These calculated values have been blurred a little, so none is exact.

We consider an Y–vacancy defect pair (YHf–VO) in hafnium oxide (HfO2) (#29), for which the approximate r2SCAN metastable transition level above valence band (-2/-3) is 4.3 eV.
Evaluating the transition level below conduction band (-2/-3) for a C–F defect pair (C_i–F_i) in 4H-SiC with approximate HSE06 gives 0.56 eV.
With the approximate HSE06 functional, the migration barrier (in all three dimensions) for migration of the Mo interstitial in zinc-blende BAs (singly positive, unpaired electrons: 1) (remark: If the spin changes on the way, to 3 unpaired electrons, the barrier in r2SCAN could be as low as 3.10 eV; If the spin changes on the way, to 3 unpaired electrons, the barrier in HSE06 could be as low as 3.05 eV) works out to about 3.48 eV.
Next is Au migration by the vacancy mechanism in Ti (P63/mmc, hcp, on Ti's site, paired with a vacancy of Ti), where approximate r2SCAN puts the solute-vacancy binding energy (positive if they attract) at 0.2 eV.
Method: approximate r2SCAN; property: segregation energy (from the interior of In0.25Ga0.75N); structure: substitutional P on the N site at the In0.25Ga0.75N/GaN(0001) interface (0.71×10¹⁴ per cm²); value: 0.00 eV.
Approximate r2SCAN+rVV10 with HSE06 band edges conduction offset (film less substrate) for CeO2(110)/Sc2S3(001): -1.0 eV.
Property: binding energy (positive if they attract) (between neutral defects); system: a P–Sc defect pair (PSi–ScSi) in 4H-SiC; approximate HSE06 value: about 2.69 eV.
As for a C–Ge defect pair (CO–GeAl) in alpha-Al2O3 (#167) (remark: C_O–Ge_Al(+4) may not be converged; C_O–Ge_Al(+3) has rearranged away from the named sites; the host may rearrange around C_O–Ge_Al(+4)), the transition level below conduction band (+4/+3) with approximate HSE06 comes out at about 7.07 eV.
Method: approximate r2SCAN; property: segregation energy (from the interior of Ge); structure: interstitial Li at the Ge/Si(110) interface (0.8×10¹⁴ per cm²); value: about 0.03 eV.
Going by approximate HSE06, the energy relative to the main interface site (as an interstitial, in the interface) for F as an interstitial at the interface of GaP on Si(001) (1.69×10¹⁴ per cm²) should be about 0.00 eV.
